# Machine-learning estimates for possibly hypothetical materials

intermetallic La<sub>3</sub>Cu<sub>3</sub>In (Cmcm, #63)
functional: ML-r²SCAN
bulk modulus: 58 GPa

H<sub>2</sub>Si<sub>2</sub>O<sub>3</sub> (P6/mmm, #191)
functional: ML-r²SCAN
bulk modulus: 20 GPa

Zn4U2Te5 (I41/amd)
functional: ML-r²SCAN+rVV10
bulk modulus: 53 GPa

intermetallic La<sub>6</sub>YAl<sub>2</sub> (C2/m, #12)
functional: ML-LDA
bulk modulus: 39 GPa